1. Mn₄Ni₅ [Immm]: ML-r²SCAN predicted E_gap 0.00 eV